LaRbS2 (R-3m, #166) by ML-r²SCAN+rVV10 → ZPVE 27 meV/atom
TaNd3O7 (C222_1, #20) by ML-DFT (r2SCAN) → absolute value of the hydrostatic piezoelectric charge coefficient 0.0 pC/N